Estimates, from a fitted model

Columns: ML-estimated elastic constant c12 [GPa]; ML-estimated heat conductivity [W/(m K)]; ML-estimated θ_D [kelvin]; ML-estimated atomic volume [Å³]; ML-estimated incompressibility [gigapascals]
K3ClO: 9, 1.6, 270, 27, 23.1
elemental fluorine: 3.6, 2.3, 160, 15.2, 4.01
Zn2.8Ru1.2: 120, 26, 370, 13.8, 152
K0.9Cs0.1Cl: 6.9, 3.1, 210, 32, 17.7
Ga3SiAs3Se12S2: 6.2, 1.0, 200, 26, 24.2
GaCeKTe2S2: 15, 0.9, 180, 30, 25.6
Zn0.74Fe0.18Mg0.08La0.199Sc1.791O4: 130, 4.3, 550, 12.1, 172
O2HfGe (space group Fm-3m): 110, 15, 330, 14.2, 131
EuI3O12: 29, 2.8, 270, 15.1, 48.5
rhodium tribromide: 17, 2.0, 160, 26, 23.5
GeC2Mo5: 190, 16, 490, 12.8, 277
Zr9P3N17: 150, 8, 590, 11.2, 225
Ti1.66Cr1.34 (space group Fd-3m): 100, 15, 450, 14.7, 148
Fe3Yb: 70, 13, 290, 15.1, 105
PrFe3: 64, 7.9, 270, 16.6, 88
Mn2.63Ag0.37O4: 120, 2.7, 450, 10.7, 163
Cs8AgPt3Br21: 9, 0.41, 110, 35, 12.3
HBr0.25Cl0.75: 5.0, 1.3, 150, 20, 6.2
Fe2.925Mn0.081Mg0.069Al1.9Si0.9Ge2.1O12 (space group Ia-3d): 120, 3.6, 630, 9.9, 176
MgAs2: 33, 4.0, 270, 24, 41.1
Ni0.89Mn0.11: 140, 80, 450, 11.2, 179
GaVO4: 90, 3.9, 510, 11.9, 111
K2SBr6: 13, 0.71, 150, 31, 16.4
CdGe2: 45, 21, 230, 22, 60
Ti3Fe: 90, 12, 400, 15.4, 128
Mo3Se7 (space group Im-3m): 39, 16, 240, 21, 41.1
Pd0.98Au0.02 (space group Fm-3m): 170, 67, 270, 14.9, 191
MnCu2S (space group Fm-3m): 75, 10, 270, 14.2, 87
Nb0.8Mo0.2: 140, 50, 290, 17.4, 187
In0.9Nb0.1 (space group I4/mmm): 46, 19, 140, 24, 53
Sr0.002Ca0.008Mg0.01Mn0.98CO3: 90, 3.9, 530, 10.4, 111
FeInF6: 9, 4.1, 330, 13.9, 19.0